Estimates for ideal, clean interfaces

Task: estimate the estimated r2SCAN+rVV10 result for CuAl(001)/Sr₂ZnN₂(001) (remark: this method failed a lab check: work of separation).
Answer: work of separation per unit area 1.6 J m⁻²

Q: What does estimated r2SCAN+rVV10 give for a film of AgMg(110) on Mo-terminated MoB₂(0001) (remark: this method has passed no lab check, and failed one on pairs that react)?
A: The interface separation energy is 3.1 J m⁻².

Task: estimate the estimated r2SCAN+rVV10 result for CoF₂(100)/AlF₃(011̄2).
Answer: work of separation per unit area 1.4 J m⁻²

Q: What does estimated r2SCAN+rVV10 give for TiO(001)/Re(101̄0)?
A: The work of separation per unit area is 3.6 J m⁻².